Within ML-DFT-r2SCAN, NiRh3Si2 (P6/mmm) is found to have a C44 of 89 GPa.
Sr2Cu4InGe3 (P-4m2, no. 115) was studied in ML-DFT-r2SCAN, where its C44 equals 44 GPa.
Within ML-DFT-r2SCAN, ScNiCuGe2 (P4/nmm, no. 129) is found to have a C44 of 45 GPa.
Within ML-r2SCAN+rVV10 and r2SCAN, Ca2MgBiAs (Cmc21) is found to have a C44 of 23 GPa.
Hf5VMo4 (P4/mmm) was studied in ML-DFT-r2SCAN, where its C44 equals 40 GPa.
Within ML-r2SCAN+rVV10, Pr4Mg2As (I-42d, no. 122) is found to have a C44 of 20 GPa.
YSc4Ru5 (P4/mmm, no. 123) was studied in ML-DFT-r2SCAN, where its C44 equals 41 GPa.
LiGaSeS (I2_12_12_1, no. 24) was studied in ML-DFT-r2SCAN, where its C44 equals 30 GPa.
Ag3ReO5 (Cmcm, no. 63) was studied in ML-DFT-r2SCAN, where its C44 equals 10 GPa.
Within ML-DFT-r2SCAN, TaPdYSi (F-43m) is found to have a C44 of 51 GPa.
Within ML-DFT-r2SCAN, AgTa2S4 (C2/m, no. 12) is found to have a C44 of 16 GPa.
Within ML-DFT-r2SCAN, Ba2Cu4InSi3 (P-4m2, no. 115) is found to have a C44 of 48 GPa.
Within ML-DFT-r2SCAN, Ta2MoV (Fm-3m) is found to have a C44 of 73 GPa.
Within ML-DFT-r2SCAN, CoRh2Ag5 (I4/mmm, no. 139) is found to have a C44 of 69 GPa.
Within ML-DFT-r2SCAN, LaPd2In4 (Pnma, no. 62) is found to have a C44 of 38 GPa.
Within ML-DFT-r2SCAN, Ca2Ag3In2 (C2/m) is found to have a C44 of 31 GPa.
K2Cr3GaFe4S14 (F-43m, no. 216) was studied in ML-DFT-r2SCAN, where its C44 equals 21 GPa.
Ca2MnMgO6 (P21/c) was studied in ML-r2SCAN+U, where its C44 equals 91 GPa.
Ba2La2Ni2Sn3Pd7 (I4/mmm, no. 139) was studied in ML-DFT-r2SCAN, where its C44 equals 20 GPa.
KNb2H3Te2O10 (C2/m, no. 12) was studied in ML-DFT-r2SCAN, where its C44 equals 25 GPa.
Within ML-DFT-r2SCAN, ScTi3Ge2 (P-1) is found to have a C44 of 70 GPa.
Within ML-DFT-r2SCAN, Ca2Pt2Zn (Immm, no. 71) is found to have a C44 of 24 GPa.
Within ML-r2SCAN+rVV10, Cd2In2Se5 (R-3m, no. 166) is found to have a C44 of 9 GPa.
Within ML-DFT-r2SCAN, Ba2AlGeP (P21/m) is found to have a C44 of 18 GPa.